Machine-learning estimates, not calculations

trigonal SrMg2As2(10-11) covered by rutile RuO2(101) / ML-estimated r2SCAN+rVV10 (remark: this method failed a lab check: work of separation) / interfacial work of separation: 1.2 J/m²
R-3m PtTe(0001) on P63/mcm Sc5Si3(0001) / ML-estimated r2SCAN+rVV10 / interfacial work of separation: 1.9 J/m²
cubic YP(100) covered by cubic Ca(111) / ML-estimated r2SCAN+rVV10 / interfacial work of separation: 1.1 J/m²
P63/mmc CrSb(10-10) on P63/mmc Ta4AlC3(0001) / ML-estimated r2SCAN+rVV10 / interfacial work of separation: 3.1 J/m²
P-3m1 Ni2In3(10-10) on Pm-3m NdZn(111) / ML-estimated r2SCAN+rVV10 / interfacial work of separation: 2.8 J/m²
tetragonal AlInAs2(100) [zincblende (110)] covered by rhombohedral Ba2NF(10-14) / ML-estimated r2SCAN+rVV10 / interfacial work of separation: 0.9 J/m²
CuZn(110) coating on B-terminated NbB2(0001) / ML-estimated r2SCAN+rVV10 (remark: this method has passed no lab check, and failed one on pairs that react) / interfacial work of separation: 2.8 J/m²
monoclinic HfSe3(001) covered by orthorhombic PtGe2(101) / ML-estimated r2SCAN+rVV10 (remark: this method failed a lab check: work of separation) / interfacial work of separation: 0.6 J/m²
Fd-3m ZrW2(111) on Pa-3 PdSb2(111) / ML-estimated r2SCAN+rVV10 / interfacial work of separation: 4.2 J/m²
tetragonal KAgO(110) covered by hexagonal Ru(0001) / ML-estimated r2SCAN+rVV10 (remark: this method failed a lab check: work of separation) / interfacial work of separation: 0.9 J/m²
rhombohedral KSmS2(10-14) covered by tetragonal SnO(001) / ML-estimated r2SCAN+rVV10 / interfacial work of separation: 0.3 J/m²
face-centered cubic Ni(111) covered by tetragonal Ni2B(110) / ML-estimated r2SCAN+rVV10 / interfacial work of separation: 4.2 J/m²